Cu$_{2}$SiO$_{4}$(100) surface (Pnma, orthorhombic) by ML-r2SCAN+U => E$_{vac}$ − E$_{VBM}$ 6.46 eV
Ni7GeGa2 (I4/mmm) by ML-DFT (r2SCAN) => incompressibility 186 GPa
crystalline HfNbC2 on amorphous ZrO2 by ML-DFT (r2SCAN) (remark: a learned potential made the glass) => unrelaxed interfacial separation energy per unit area 2.04 J/m2
Ca(XeF$_{2}$)$_{2}$(AsF$_{6}$)$_{2}$ (Pbam, orthorhombic) by ML-r2SCAN+rVV10 => estimated band gap E$_{g}$ 3.71 eV
phosphorus in molybdenum at 750 K by ML-DFT (r2SCAN) => Gibbs energy of GB segregation -1.78 eV
Ba2BeIn2Se6 (Cc) by ML-r2SCAN+rVV10 => incompressibility 35.0 GPa
body-centered cubic W(110) on a Pt(111) substrate, lattice match 3 by ML-r2SCAN+rVV10 (remark: this method failed a lab check) => work of separation 5.79 J/m2
RuAl(110) on an As$_{2}$Te$_{3}$(100) substrate by ML-r2SCAN+rVV10 (remark: this method failed a lab check) => work of separation 2.06 J/m2
double-layer MgIn$_{2}$Se$_{4}$ by ML-r2SCAN+rVV10 (remark: this method failed a lab check) => work of separation 0.256 J/m2
Rb$_{2}$LiBe$_{2}$PS$_{8}$(100) surface (C2/m, monoclinic) by ML-DFT (r2SCAN) => specific surface energy 0.16 J/m2
silver zinc indium telluride (AgZn$_{2}$InTe$_{4}$) (I-42m, tetragonal), Zn-site vacancy, in the growth environment that most promotes this defect by ML-r2SCAN with HSE06 band edges (remark: further charges may be stable) => formation energy with the Fermi level at midgap 0.46 eV
intermetallic Ba$_{4}$PdAu(20-1) surface (C2/c, monoclinic) by ML-r2SCAN+rVV10 => specific surface energy 0.39 J/m2
potassium hafnium tantalum arsenide (K$_{2}$HfTa$_{2}$As$_{5}$) (P2$_{1}$3, cubic) by ML-DFT (r2SCAN) => estimated band gap E$_{g}$ 0.00 eV
CuZn(110) on N-ended Ta$_{2}$N(−12−11) by ML-r2SCAN+rVV10 (remark: this method failed a lab check) => work of separation 2.65 J/m2
chromium osmium oxide (CrOsO$_{4}$) (P2$_{1}$/c, monoclinic), Os-site vacancy, in the growth environment that most promotes this defect by ML-r2SCAN with HSE06 band edges (remark: further charges may be stable) => formation energy with the Fermi level at midgap 4.25 eV
Nb$_{6}$As$_{2}$S$_{7}$ (Cm, monoclinic), neutral As-site vacancy, at the As-rich extreme by ML-DFT (r2SCAN) => defect formation energy 2.55 eV
1L-phosphorene supported on Ni(100) by ML-r2SCAN+rVV10 => unrelaxed separation energy per unit area 4.22 J/m2
potassium beryllium scandium sulfide (KBeScS$_{3}$) (Cmcm, orthorhombic) by ML-DFT (r2SCAN) => static dielectric constant 12.0
Co(0001) on LiGaO$_{2}$(010) by ML-r2SCAN+rVV10 with HSE06 band edges => n-type Schottky barrier 1.53 eV
SrAg5In7 (Imm2) by ML-DFT (r2SCAN) => shear modulus 24.2 GPa
Pnma PdGe(111) on P63/mmc MoS2(0001) by ML-r2SCAN+rVV10 (remark: this method failed a lab check) => work of separation 0.69 J/m2
Re3Ir on amorphous SiO2 by ML-DFT (r2SCAN) (remark: a learned potential made the glass; this method failed a lab check) => Φ$_{m}$,eff 4.47 eV
C2/c Cu6Sn5(001) on Immm Sr2PdO3(001) by ML-r2SCAN+rVV10 with HSE06 band edges (remark: this method failed a lab check) => n-type Schottky barrier 0.44 eV
melt-quenched amorphous Se$_{0.51}$Ge$_{0.25}$Si$_{0.24}$ by ML-DFT (r2SCAN) (remark: a learned potential made the glass) => static relative permittivity ε$_{r}$ 11.3